Machine-learning estimates, not calculations

Q: What does ML-r2SCAN+rVV10 give for the Nb3Au(100)/Cs2SnCl6(111) interface (remark: this method failed a lab check: work of separation)?
A: The ideal work of separation (W_sep) is 1.75 J m⁻².

Q: What does ML-r2SCAN+rVV10 give for the Pt2Ge(11-21)/trigonal GeO2(10-10) interface (remark: this method failed a lab check: work of separation)?
A: The ideal work of separation (W_sep) is 2.16 J m⁻².

Q: What does ML-r2SCAN+rVV10 give for a film of CoAl(110) on orthorhombic perovskite-structured CaZrO3(001) (remark: this method failed a lab check: a work of adhesion's change between two substrates)?
A: The separation work is 1.39 J m⁻².

Q: What does ML-r2SCAN+rVV10 give for the Pd13Te3(100)/Nb3B4(001) interface?
A: The ideal work of separation (W_sep) is 4.97 J m⁻².

Q: What does ML-r2SCAN+rVV10 give for R-3m NaInS2(10-11) on R-3m TlErS2(0001)?
A: The ideal work of separation (W_sep) is 0.43 J m⁻².

Q: What does ML-r2SCAN+rVV10 give for the LaZn5(0001)/PdSb2(111) interface?
A: The ideal work of separation (W_sep) is 2.4 J m⁻².

Task: estimate the ML-r2SCAN+rVV10 result for the NbAu2(11-20)/Lu(10-11) interface.
Answer: ideal work of separation (W_sep) 3.77 J m⁻²

Q: What does ML-r2SCAN+rVV10 give for the TiC(100)/BaNiO3(10-10) interface (remark: this method failed a lab check: work of separation)?
A: The ideal work of separation (W_sep) is 0.4 J m⁻².